Predictions of a model fitted to DFT for real and hypothetical materials (not simulated directly):

Task: estimate the ML-r2SCAN+rVV10 result for Ge₁₂Te₅₀Se₃₈ glass (remark: a learned potential made the glass).
Answer: density 5.05 g/cm³

Task: estimate the ML-r2SCAN+rVV10 result for Ge₂₁Sn₅Se₇₄ glass (remark: a learned potential made the glass).
Answer: density 4.27 g/cm³

Task: estimate the ML-r2SCAN+rVV10 result for Hf₀.₇₇La₀.₁₄Zr₀.₀₉O₀.₉₀₅N₀.₆₈₃ glass (remark: a learned potential made the glass).
Answer: density 8.97 g/cm³

Q: What does ML-r2SCAN+rVV10 give for 78.4SnO₂–17Al₂O₃–4.7WO₃ glass (mol%) (remark: a learned potential made the glass)?
A: The density is 5.90 g/cm³.

Q: What does ML-DFT-r2SCAN give for amorphous Mg50Ti35Ni9Si6 (remark: a learned potential made the glass)?
A: The density is 3.14 g/cm³.

Q: What does ML-r2SCAN+rVV10 give for 88SiO₂–12MgO glass (mol%) (remark: a learned potential made the glass)?
A: The density is 2.31 g/cm³.

Task: estimate the ML-r2SCAN+rVV10 result for 74.6HfO₂–17.3ZrO₂–8.1Ta₂O₅ glass (mol%) (remark: a learned potential made the glass).
Answer: density 8.68 g/cm³

Q: What does ML-r2SCAN+rVV10 give for 71SiO₂–21.5ZnO–7.5Al₂O₃ glass (mol%) (remark: a learned potential made the glass)?
A: The density is 2.74 g/cm³.